Predictions of a model fitted to DFT for possibly hypothetical materials (not simulated directly):

a-SiO2/a-HfO2 interface with La–P oxide interlayer (cation ratio 50:50) by ML-r²SCAN (remark: a learned potential made the glass; this method failed a lab check; the HfO2 is largely crystalline) → Vt shift -0.490 V
a-SiO2/a-HfO2 interface with Dy–C oxide interlayer (cation ratio 75:25) by ML-r²SCAN (remark: a learned potential made the glass; this method failed a lab check; the HfO2 is largely crystalline) → Vt shift -0.379 V
a-SiO2/a-HfO2 interface with Li–P oxide interlayer (cation ratio 50:50) by ML-r²SCAN (remark: a learned potential made the glass; this method failed a lab check; the HfO2 is largely crystalline) → Vt shift -0.735 V
a-SiO2/a-HfO2 interface with La–Pm oxide interlayer (cation ratio 50:50) by ML-r²SCAN (remark: a learned potential made the glass; this method failed a lab check; the HfO2 is largely crystalline) → Vt shift -0.608 V
amorphous SiO2/HfO2 with an oxide layer of 50% Ge and 50% Nb by ML-r²SCAN (remark: a learned potential made the glass; this method failed a lab check; the HfO2 is largely crystalline) → Vt shift -0.155 V
a-SiO2/a-HfO2 interface with Tb–Ag oxide interlayer (cation ratio 75:25) by ML-r²SCAN (remark: a learned potential made the glass; this method failed a lab check; the HfO2 is largely crystalline) → Vt shift -0.702 V
a-SiO2/a-HfO2 interface with Ra–Pm oxide interlayer (cation ratio 75:25) by ML-r²SCAN (remark: a learned potential made the glass; this method failed a lab check; the HfO2 is largely crystalline) → Vt shift -0.990 V
a-SiO2/a-HfO2 interface with Ac–Mo oxide interlayer (cation ratio 50:50) by ML-r²SCAN (remark: a learned potential made the glass; this method failed a lab check; the HfO2 is largely crystalline) → Vt shift -0.459 V